Surrogate-model predictions for known or invented materials (not first-principles results):

[ML-HSE06] FrHS2O7 (P-1): estimated band gap = 7.34 eV
[ML-r²SCAN+rVV10] Fm-3m SrS(100) on C2/m Sb2AsS2(20-1) (remark: this method failed a lab check): work of separation = 0.41 J/m²
[ML-r2SCAN] tetragonal La3Mn2Ge2N3 (I4/mmm): bulk modulus = 103 GPa
[ML-r2SCAN] rhombohedral Rh4Al11 (R3): plasma frequency = 2.88 eV
[ML-r²SCAN+rVV10] monoclinic Cs2Mg3F8 (C2/m): hole mass = 10.2 m_e
[ML-r²SCAN with HSE06 band edges] tetragonal BaLa2ZnO5 (I4/mcm), Mn substitutional on Zn (remark: further charges may be stable): transition level above valence band (0/-1) = 4.00 eV
[ML-r²SCAN+rVV10] Pt3Br8 in bilayer form (remark: this method failed a lab check): work of separation = 0.259 J/m²
[ML-r2SCAN] ScNi on SiGe(110): interface energy = -0.57 J/m²
[ML-r2SCAN] monoclinic NaCuPO4 (P21): electronic permittivity = 3.05
[ML-HSE06 with spin–orbit coupling] InP/In0.9375Al0.0625As0.75P0.25 interface on InAs(110) (remark: this method failed a lab check): hole barrier from the first layer into the second = -0.20 eV
[ML-HSE06 with spin–orbit coupling] Zn0.25Cd0.75S0.8125Se0.1875/AlSb interface on InP(001) (remark: this method failed a lab check): hole barrier from the first layer into the second = -1.75 eV
[ML-r²SCAN+rVV10] rhombohedral BiUSe2 (R-3m): bulk modulus = 53 GPa
[an ML model of a dielectric-dependent hybrid with spin–orbit coupling] LaScO3/CaZr0.75Hf0.25O3 interface on SrTiO3(001) (remark: this method failed a lab check): hole barrier from the first layer into the second = 0.52 eV
[ML-r2SCAN] amorphous Ti26.1Sc8.7O65.2 (remark: a learned potential made the glass): static dielectric constant = 28.8
[ML-r2SCAN] monoclinic InClO4 (C2/c) (remark: without LO-TO splitting): highest zone-center phonon frequency = 1055 cm⁻¹
[ML-HSE06] monoclinic LiBa4W2N7 (P2/c): estimated band gap = 3.04 eV
[ML-r2SCAN] orthorhombic NbBi2 (Pnnm), (1 1 0) slab: work function = 4.33 eV
[ML-HSE06] monoclinic Y3AlCrS7 (P21), (1 0 0) slab, from the bulk band edges: ionization potential = 4.72 eV
[ML-r2SCAN] orthorhombic CaPdGa (Pnma): bulk modulus = 75 GPa
[ML-r²SCAN+rVV10] Ni2AsTe2 in bilayer form (remark: this method failed a lab check): work of separation = 0.379 J/m²
[ML-r²SCAN with HSE06 band edges] rhombohedral KErO2 (R-3m), N substitutional on O, in the growth that favours it most (remark: further charges may be stable): formation energy with Fermi level in mid gap = 1.83 eV
[ML-r2SCAN] hexagonal KMo3Se3 (P63/m): shear modulus = 19.8 GPa
[ML-r²SCAN+rVV10] P6/mmm YSi2(11-20) on P-3m1 MgI2(0001) (remark: this method failed a lab check): work of separation = 0.29 J/m²
[ML-r2SCAN] rhombohedral Sr3(BO3)2 (R-3c) (remark: without LO-TO splitting): highest zone-center phonon frequency = 1263 cm⁻¹